Neural-network predictions for possibly hypothetical materials (not first-principles results):

When HORb [P2_1/c, no. 14] is calculated with ML-r2SCAN shifted to the HSE06 gap, the E_onset (direct absorption, α = 10/μm) is 6.5 eV.

When AlHK2O3 [Pnma, no. 62] is calculated with ML-r2SCAN+SOC, the r2SCAN+SOC band gap is 4.5 eV.